Source of all values: a machine-learned model estimating the named method's output, not calculations or measurements. Some random noise has been added.

At the ML-predicted HSE06 level, the neutral-pair binding energy (positive when the pair is more stable than its separate neutral parts) for substitutional H on the Si site adjacent to the Zr_Si substitutional defect in SiGe (F-43m) is 1.7 eV.
For Si containing the Ti interstitial attached to a complex of one vacancy and one Be on adjoining lattice sites, ML-predicted HSE06 gives the trapping energy (energy released when the neutral cluster binds one more neutral interstitial) as 3.3 eV.
For one Mn atom in place of a host Si atom adjacent to vanadium occupying one Ge site in SiGe, ordered as zinc blende (the real alloy is random), we find the ML-predicted HSE06 neutral-pair binding energy (positive when the pair is more stable than its separate neutral parts) to be about 3.06 eV.
Evaluating the neutral-state binding energy for Pt on a host lattice site next to substitutional F in silicon with ML-predicted HSE06 gives 2.5 eV.
Note on an interstitial Cu atom and a single Cu interstitial in adjacent positions in the germanium lattice: binding energy (separated minus paired, all defects neutral) with ML-predicted HSE06 is 0.7 eV.
We consider a complex of Be substituting for Si and Fe occupying one Ge site at nearest-neighbour separation in SiGe, for which the ML-predicted HSE06 binding energy (cost of moving the two defects far apart, all species neutral) is 0.4 eV.
Based on ML-predicted HSE06, the binding energy (energy released when two neutral defects form a neutral pair) for Ba substituting for Si directly beside one As atom in place of a host Si atom in Si is estimated at about 1.9 eV.
Turning to silicon containing the Co interstitial and one F atom in place of a host Si atom as nearest neighbours, the ML-predicted HSE06 neutral-state binding energy amounts to 3.0 eV.
The ML-predicted HSE06 data give the trap binding energy (last interstitial only, all species neutral, positive if trapped) for the complex formed when Ag at an interstitial site joins a vacancy whose nearest neighbours include two Se in Ge (Fd-3m) as 2.9 eV.
System: the Mg3V complex in silicon with an interstitial B atom attached; functional: ML-predicted HSE06; incremental binding energy (separate cluster and interstitial minus the combined complex, all neutral): 2.7 eV.
With exchange and correlation described by ML-predicted HSE06, the cluster binding energy (isolated neutral vacancy and dopants minus the neutral cluster) for a cluster of one Si and two Te substituted next to a vacancy in Ge (Fd-3m) is 5.00 eV.
For the total neutral-cluster binding energy for a monovacancy with one Ga and one Sb substituted in its first shell in Si (Fd-3m), the ML-predicted HSE06 value is 3.0 eV.
Going by ML-predicted HSE06, the neutral-pair binding energy (positive when the pair is more stable than its separate neutral parts) for a vacant lattice site adjacent to an extra Hf atom between lattice sites in Ge should be about 2.6 eV.
